These calculated values have been blurred a little, so none is exact

According to approximate HSE06, Ge on Al's site next to Li on Al's site in wurtzite AlN (P63mc) (remark: at or just beyond a band edge in HSE06) has an ε(-/3-) − E$_{v}$ of 5.49 eV. At the approximate HSE06 level, B on Si's site next to Mg on Si's site in 4H-SiC (P63mc) (remark: B_Si–Mg_Si can rearrange into a lower defect) shows an ε(+/0) − E$_{v}$ of 0.27 eV. At the approximate HSE06 level, a N substitutional on O neighboring a vacant O site ($\mathrm{N_{O}}$–$\mathrm{Va_{O}}$) in Hf1 O2 (Pca2$_{1}$) (remark: N_O–v_O(+6) may not be converged; N_O–v_O(+5) may not be converged; a level of N_O–v_O may be missing) shows an ε(6+/5+) − E$_{v}$ of 0.92 eV. According to approximate HSE06, Si vacancy in beta-Si3N4 (P63/m) (remark: v_Si can rearrange into a lower defect) has an ε(2-/3-) − E$_{v}$ of 3.09 eV. At the approximate HSE06 level, an Au substitutional neighboring Mn in an interstitial position ($\mathrm{Au_{Si}}$–$\mathrm{Mn_{i}}$) in diamond cubic Si (remark: Au_Si–Mn_i(+2) may not be converged; at or just beyond a band edge in HSE06) shows an ε(2+/+) − E$_{v}$ of -0.06 eV. According to approximate HSE06, an Al substitutional on Si neighboring a N substitutional on O ($\mathrm{Al_{Si}}$–$\mathrm{N_{O}}$) in low quartz (SiO$_{2}$) (remark: the host may rearrange around Al_Si–N_O(+2)) has an ε(2+/+) − E$_{v}$ of 0.97 eV. According to approximate HSE06, a F substitutional on O neighboring H in an interstitial position ($\mathrm{F_{O}}$–$\mathrm{H_{i}}$) in theta-Al$_{2}$O$_{3}$ (C2/m) has an ε(2+/0) − E$_{v}$ of 3.45 eV. According to approximate HSE06, a N substitutional on O neighboring H in an interstitial position ($\mathrm{N_{O}}$–$\mathrm{H_{i}}$) in hexagonal La$_{2}$O$_{3}$ (P$\bar{3}$m1) (remark: the host may rearrange around N_O–H_i(+6); N_O–H_i(+6) may not be converged; N_O–H_i(+5) may not be converged) has an ε(6+/5+) − E$_{v}$ of 0.96 eV. At the approximate HSE06 level, a Mg substitutional on Hf neighboring a W substitutional on Hf ($\mathrm{Mg_{Hf}}$–$\mathrm{W_{Hf}}$) in Hf1 O4 Zr1 (Pc) (chemically ordered alloy) (remark: some electrons of Mg_Hf–W_Hf(-5) may be the host's own; Mg_Hf–W_Hf(-5) may not be converged) shows an ε(3-/5-) − E$_{v}$ of 4.98 eV. According to approximate HSE06, an Al substitutional on Ti neighboring a F substitutional on O ($\mathrm{Al_{Ti}}$–$\mathrm{F_{O}}$) in anatase TiO$_{2}$ (I4$_{1}$/amd) has an ε(+/0) − E$_{v}$ of 0.29 eV. According to approximate HSE06, a S substitutional on P neighboring H in an interstitial position ($\mathrm{S_{P}}$–$\mathrm{H_{i}}$) in zinc-blende InP has an ε(2+/0) − E$_{v}$ of 0.51 eV. At the approximate HSE06 level, As on N's site next to P on N's site in wurtzite GaN (P63mc) shows an ε(2+/+) − E$_{v}$ of 0.58 eV. At the approximate HSE06 level, a Ge substitutional on Zr neighboring a La substitutional on Zr ($\mathrm{Ge_{Zr}}$–$\mathrm{La_{Zr}}$) in baddeleyite (ZrO$_{2}$) shows an ε(0/-) − E$_{v}$ of 1.43 eV. At the approximate HSE06 level, an As substitutional neighboring a P substitutional ($\mathrm{As_{C}}$–$\mathrm{P_{C}}$) in cubic diamond (C) (remark: As_C–P_C(0) has rearranged away from the named sites; the host may rearrange around As_C–P_C(0)) shows an ε(2+/0) − E$_{v}$ of 2.62 eV. According to approximate HSE06, Li on Be's site next to a vacancy of O in wurtzite BeO (P63mc) (remark: Li_Be–v_O(-3) is lower with its parts further apart) has an ε(-/3-) − E$_{v}$ of 8.86 eV. According to approximate HSE06, a vacant B site neighboring a vacant N site ($\mathrm{Va_{B}}$–$\mathrm{Va_{N}}$) in c-BN has an ε(+/0) − E$_{v}$ of 1.7 eV.